Within ML-r2SCAN+rVV10 with HSE06 band edges, a film of kagome CoSn(10-10) on tetragonal Ca4As2O(001) (remark: this method failed a lab check) is found to have an electron barrier of 0.75 eV.